Output of a DFT surrogate for known or invented materials

According to ML-r²SCAN, ZrAg2S3 [No. 12] has an electronic permittivity by r2SCAN of 8.5.

At the ML-HSE level, ordered Cd0.2Zn0.8Te0.8S0.2 [No. 44] shows an electronic permittivity of 6.97.

According to ML-HSE, LiAlHfO4 [Pna21] has an electronic permittivity of 3.36.

According to ML-r²SCAN, YLaO3 [No. 87] has an electronic permittivity of 3.80.

At the ML-r²SCAN level, ScLaCaO4 [No. 19] shows an electronic permittivity by r2SCAN of 4.27.

According to ML-HSE, Cr4TaZrO12 [No. 4] has an electronic permittivity of 6.34.

At the ML-r²SCAN level, ordered CaHf0.25Ti0.75Nb2O8 [No. 160] shows an electronic permittivity by r2SCAN of 5.21.

At the ML-HSE level, CoTaN3O8 [No. 33] shows an electronic permittivity of 3.04.

According to ML-r²SCAN and r²SCAN+rVV10, KInCl4 [Pnna] has an electronic permittivity of 2.64.

At the ML-r²SCAN level, TlH2AsO3 [No. 33] shows an electronic permittivity of 3.23.

According to ML-HSE, Zn2Pt3O8 [P63mc] has an electronic permittivity of 5.70.

At the ML-r²SCANh level, TiBa2Er2O7 [No. 113] shows an electronic permittivity of 3.79.

At the ML-HSE level, Au2Ra5O8 [No. 139] shows an electronic permittivity of 4.26.

According to ML-HSE, AlNbLu2O7 [No. 14] has an electronic permittivity of 4.15.

According to ML-HSE, CoO2F2 [No. 13] has an electronic permittivity of 2.18.

According to ML-HSE, VInCdF6 [No. 149] has an electronic permittivity of 2.58.